WIn7 intermetallic (Fm-3m, cubic) by ML-r²SCAN (remark: probably metallic, and in good metals electrons carry most of the heat) => minimal lattice thermal conductivity (k_min) 0.383 W/m-K